Estimated by a model fitted to DFT

| Compound | Method | Ideal work of separation (W_sep) [J/m²] |
|---|---|---|
| α-B6O(0001)/hexagonal BN(0001) junction | estimated r²SCAN+rVV10 | 0.45 |
| trigonal BaMg2As2(10-11)/cubic LaP(100) junction | estimated r²SCAN+rVV10 | 1.03 |